Machine-learning estimates for known or invented materials:

According to ML-hybrid DFT (HSE06), the (0 0 1) facet of ditantalum pentoxide (Ta2O5) (C2/m) (from the bulk band edges) has an E_vac − E_VBM of 9.31 eV.
According to ML-hybrid DFT (HSE06), a (1 1 0)-oriented orthorhombic AISe surface (from the bulk band edges) has an E_vac − E_VBM of 6.08 eV.
According to ML-DFT (r2SCAN), the (210) surface of Hg3Br2 (Fdd2) (from the bulk band edges) has an E_vac − E_VBM of 5.90 eV.
At the ML-r2SCAN+U+rVV10 level, a (0 0 1)-oriented Mn(OH)Br surface (Pnma) (from the bulk band edges) shows an E_vac − E_VBM of 6.08 eV.